Machine-learning estimates, not calculations

formula; symmetry; case; theory; remark; result
monoclinic HfO2; P21/c; nearest-neighbour configuration of Cd occupying one Hf site and Mg occupying one Hf site; ML-HSE06; shallow levels aren't counted; energy of the +1/0 transition above the valence band top 0.49 eV
zircon (ZrSiO4); -; Te on O's site next to interstitial Na; ML-HSE06; -; binding energy (attraction positive) for Te_O(0) + Na_i(-1) → Te_O–Na_i(-1) 0.91 eV
β-Ga2O3; -; nearest-neighbor pair of a hydrogen atom at an interstitial site and titanium on the gallium site; ML-predicted HSE06; -; binding energy with the Fermi level at the host's own trapped hole's level -0.39 eV
HfZrO4; Pc; one La atom in place of a host Zr atom and one O atom in an interstitial position side by side, an ordered alloy; estimated HSE06; -; binding energy (positive if they attract) (La_Zr(0) + O_i(+2) → La_Zr–O_i(+2)) 0.87 eV
wurtzite GaN; P63mc; complex of Mn replacing a Ga atom and a Se atom occupying a N site; ML-predicted HSE06; -; pair binding energy (Mn_Ga(+1) + Se_N(+1) → Mn_Ga–Se_N(+2)) 0.03 eV
anatase TiO2; -; one Mo atom in place of a host Ti atom in the first coordination shell of a single Ti interstitial; ML-HSE06; -; stabilization energy of the pair in Mo_Ti(0) + Ti_i(+3) → Mo_Ti–Ti_i(+3) 0.34 eV
bixbyite Y2O3; -; Li on Y's site next to N on O's site; estimated HSE06; shallow levels aren't counted; ε(0/-2) referenced to the valence band edge 2.76 eV
hexagonal La2O3; P-3m1; nearest-neighbour configuration of substitutional Ag on the La site and the Zr-on-La substitution; surrogate HSE06; -; binding energy (positive if they attract) (Ag_La(-1) + Zr_La(+1) → Ag_La–Zr_La(0)) 0.46 eV
Si2N2O; -; diffusing In interstitials with charge +3, orthorhombic; estimated r2SCAN; -; migration enthalpy 1.01 eV
zinc-blende CdTe; -; Be on Cd's site next to interstitial Be; ML-estimated HSE06; shallow levels aren't counted; ε(+2/0) referenced to the valence band edge 1.4 eV
rhombohedral perovskite LaAlO3; -; potassium interstitial beside a calcium atom occupying a lanthanum site; ML-estimated HSE06; shallow levels aren't counted; transition level above valence band (+1/0) 0.17 eV
monoclinic ZrO2; -; Ba at a site normally held by Zr next to one C atom in an interstitial position; ML-HSE06; shallow levels aren't counted; transition level above valence band (-2/-3) 4.09 eV